Surrogate-model predictions

At the ML-estimated r²SCAN+rVV10 level, P63/mmc La(0001) on P63/mmc Ti2GaN(0001) shows a work of separation of 2.79 J/m². According to ML-estimated r²SCAN+rVV10, Pna21 ZnSiN2(010) on Pnnm FeP2(010) has a work of separation of 2.42 J/m². At the ML-estimated r²SCAN+rVV10 level, the pyrochlore Lu$_2$Sn$_2$O$_7$ (110)/cubic CdSe (110) interface shows a work of separation of 0.65 J/m². At the ML-estimated r²SCAN+rVV10 level, the L-Mg$_2$NF (001)/orthorhombic Na$_2$PtO$_2$ (010) interface shows a work of separation of 0.84 J/m². At the ML-estimated r²SCAN+rVV10 level, the tetragonal Bi$_2$OS$_2$ (001)/orthorhombic BaCO$_3$ (101) interface shows a work of separation of 0.33 J/m². At the ML-estimated r²SCAN+rVV10 level, the tetragonal Ir$_3$Si (001)/A15 W (100) interface shows a work of separation of 6.96 J/m². According to ML-estimated r²SCAN+rVV10, P-3m1 Ti2O(01-11) on Cmcm KCuO2(110) (remark: this method failed a lab check: work of separation) has a work of separation of 4.65 J/m². At the ML-estimated r²SCAN+rVV10 level, the tetragonal TiGa$_3$ (112)/hexagonal AlN (11$\bar{2}$0) interface (remark: this method failed a lab check: work of separation) shows a work of separation of 2.14 J/m². According to ML-estimated r²SCAN+rVV10, the B2 NdHg (100)/tetragonal CrO$_2$ (110) interface has a work of separation of 3.92 J/m². According to ML-estimated r²SCAN+rVV10, the cubic TiRu (110)/NaCl-type KI (100) interface (remark: this method failed a lab check: work of separation) has a work of separation of 0.58 J/m². At the ML-estimated r²SCAN+rVV10 level, P63/mmc Co(10-11) on Pbcn W2C(010) shows a work of separation of 4.74 J/m². According to ML-estimated r²SCAN+rVV10, the 1T-PtTe$_2$ (0001)/monoclinic Nb$_2$Se$_3$ (10$\bar{1}$) interface has a work of separation of 0.39 J/m².